Values estimated by a neural network for materials that may not exist (not calculations).

Formula & Space group & System & Functional & Formation energy [eV] \\
\hline
NaTaO3 (sodium tantalate) & P-1, no. 2 & neutral V_O center, O-rich & ML-DFT-r2SCAN & 6.2 \\